| Compound | Symmetry | System | Method | Remark | Result |
|---|---|---|---|---|---|
| sodium vanadium telluride (NaVTe2) | C2/m | neutral Te-site vacancy, Te-rich | ML-r2SCAN+rVV10 | - | E_f 2.2 eV |
| TiTaP3O12 | R3c | - | ML-r2SCANh | - | ΔEf -2.8 eV atom⁻¹ |
| SiBCP | Pmn2_1 | - | ML-r2SCAN+rVV10 | without LO-TO splitting | highest-frequency Γ mode without LO–TO splitting 927 cm-1 |
| ordered ZnTe0.8Se0.2 | Imm2 | substitutional Cr on the Te site | ML-r2SCAN+rVV10 with HSE06 band edges | further charges may be stable | transition level ε(0/+1) measured from the VBM 0.3 eV |